# A fitted model's guesses

When TlThS₂Cl in P2₁/m is calculated with ML-r²SCAN+rVV10, the estimated VBM–CBM gap is 2.79 eV. When MoCuAl₂(103) in I4/mmm is calculated with ML-r2SCAN, the specific surface energy is 2.17 J/m^2. When the (102) surface of Sc2FeNiRh2Al2 in P-4m2 is calculated with ML-r2SCAN, the work function Φ is 3.80 eV. When arsenene monolayer contacted by Sn(100) is calculated with ML-r²SCAN+rVV10, the work per unit area to rigidly separate the interface is 0.40 J/m^2. When LuMg2BiSe3 in P-6m2 is calculated with ML-r2SCAN, the shear modulus of elasticity is 23.5 GPa. We ran ML-r2SCAN on the Ru–Ga antisite pair in La₆Ru₂Ga in C2/m (charge: 0) and found that its antisite pair formation energy (nearby sites) is 0.66 eV. We ran ML-r²SCAN+rVV10 with HSE06 band edges on the Pm-3m KMgF₃(110)/R-3m AgScO₂(01-12) heterojunction and found that its valence-band edge of KMgF₃ above that of AgScO₂ is -4.61 eV. When crystalline Au₃TiN₄ on a HfO₂ substrate is calculated with ML-r2SCAN (remark: a learned potential made the glass; this method failed a lab check), the Φ_m,eff is 4.44 eV. When Siᵢ migration in silicon diselenide (SiSe₂) in Pa-3 (path: the easiest) is calculated with ML-r²SCAN on a learned potential's paths, the migration barrier is 0.77 eV. When PdSSe in bilayer form is calculated with ML-r²SCAN+rVV10 (remark: this method failed a lab check), the interlayer separation energy is 0.408 J/m^2. When Zr₂CrAg in I4/m is calculated with ML-r2SCAN, the estimated VBM–CBM gap is 0.00 eV. When the P4₂/mnm TiO₂(100)/P6₃/mmc MoSe₂(0001) heterojunction is calculated with ML-r²SCAN+rVV10 with HSE06 band edges, the valence-band edge of TiO₂ above that of MoSe₂ is -2.69 eV.